Surrogate-model predictions

When P-6m2 MoP(0001) on Pm-3m Fe4N(111) is calculated with estimated r2SCAN+rVV10, the ideal work of separation (W_sep) is 5.29 J m-2. We ran estimated r2SCAN+rVV10 on the Al₃Sc(111)–ZnO(10−10) (wurtzite type) interface (remark: this method failed a lab check: a work of adhesion's change between two substrates) and found that its separation work is 1.97 J m-2. When a NbIr₃(111)/Dy(0001) stack is calculated with estimated r2SCAN+rVV10, the ideal work of separation (W_sep) is 4.24 J m-2. We ran estimated r2SCAN+rVV10 on an Au(111)/Bi₂GeO₅(100) stack (remark: this method failed a lab check: work of separation) and found that its ideal work of separation (W_sep) is 0.68 J m-2. When a CuMnAs(100)/Bi₂O₂S(110) stack is calculated with estimated r2SCAN+rVV10 (remark: this method failed a lab check: work of separation), the ideal work of separation (W_sep) is 1.23 J m-2. When Pm-3m Fe4N(111) on P6/mmm LaZn5(0001) is calculated with estimated r2SCAN+rVV10, the ideal work of separation (W_sep) is 3.45 J m-2. We ran estimated r2SCAN+rVV10 on a V(110)/Sm₂O₂S(0001) stack (remark: this method failed a lab check: work of separation) and found that its ideal work of separation (W_sep) is 2.6 J m-2. When P63/mmc Cd(0001) on P6/mmm LaGa2(0001) is calculated with estimated r2SCAN+rVV10, the ideal work of separation (W_sep) is 1.75 J m-2. We ran estimated r2SCAN+rVV10 on a SbI₃(0001)/BeSe(111)A stack and found that its ideal work of separation (W_sep) is 0.4 J m-2. We ran estimated r2SCAN+rVV10 on a Ti₃AlN(110)/Ca₃BiN(110) stack (remark: this method failed a lab check: work of separation) and found that its ideal work of separation (W_sep) is 1.99 J m-2. When Fm-3m Co(100) on I4/mmm MoSi2(110) is calculated with estimated r2SCAN+rVV10, the ideal work of separation (W_sep) is 4.25 J m-2. We ran estimated r2SCAN+rVV10 on Pm-3m MgPd(100) on F-43m InSb(110) (remark: this method failed a lab check: work of separation) and found that its ideal work of separation (W_sep) is 2.09 J m-2.